Estimates for ideal, clean interfaces

- Nb(110) in contact with PtSi(210) (MnP structure): ML-estimated r2SCAN+rVV10 (remark: this method has passed no lab check, and failed one on pairs that react) interfacial work of separation 3.56 J/m²
- film of tetragonal ZrO2(001) on trigonal CdAs2O6(10-11): ML-estimated r2SCAN+rVV10 interfacial work of separation 0.95 J/m²
- film of hexagonal LaZn5(10-10) on hexagonal ZnO(11-20): ML-estimated r2SCAN+rVV10 (remark: this method failed a lab check: work of separation) interfacial work of separation 1.94 J/m²
- Cmcm NiB(010) on I4/mmm Y2BiO2(103): ML-estimated r2SCAN+rVV10 interfacial work of separation 1.6 J/m²
- film of tetragonal Mo3B2(100) on monoclinic Pt6Si5(001): ML-estimated r2SCAN+rVV10 interfacial work of separation 3.98 J/m²
- film of orthorhombic ScSi(111) on rhombohedral RbTbSe2(10-11): ML-estimated r2SCAN+rVV10 (remark: this method failed a lab check: work of separation) interfacial work of separation 0.64 J/m²
- film of trigonal Ti2O(10-10) on rhombohedral KPrS2(10-14): ML-estimated r2SCAN+rVV10 (remark: this method failed a lab check: work of separation) interfacial work of separation 1.54 J/m²
- Fm-3m CaS(100) on P-43m Cu3NbSe4(100): ML-estimated r2SCAN+rVV10 interfacial work of separation 0.84 J/m²
- film of monoclinic Nb2Se3(10-1) on trigonal CdAs2O6(10-10): ML-estimated r2SCAN+rVV10 (remark: this method failed a lab check: work of separation) interfacial work of separation 0.72 J/m²
- film of orthorhombic ZrSi(010) on cubic SrTiO3(100): ML-estimated r2SCAN+rVV10 (remark: this method failed a lab check: work of separation) interfacial work of separation 1.92 J/m²
- film of cubic TiRe(100) on cubic HfN(100): ML-estimated r2SCAN+rVV10 interfacial work of separation 6.59 J/m²
- film of orthorhombic LaBO3(101) on tetragonal CuAlS2(110): ML-estimated r2SCAN+rVV10 interfacial work of separation 0.86 J/m²
- film of cubic LaBi(100) on monoclinic ZnWO4(010): ML-estimated r2SCAN+rVV10 (remark: this method failed a lab check: work of separation) interfacial work of separation 1.29 J/m²
- film of hexagonal AlN(0001)A on hexagonal GaS(0001): ML-estimated r2SCAN+rVV10 interfacial work of separation 0.62 J/m²
- film of cubic LuPd(111) on cubic Li2S(110): ML-estimated r2SCAN+rVV10 (remark: this method failed a lab check: work of separation) interfacial work of separation 1.23 J/m²
- film of tetragonal Cu2CdGeTe4(103) on hexagonal MoS2(0001): ML-estimated r2SCAN+rVV10 interfacial work of separation 0.23 J/m²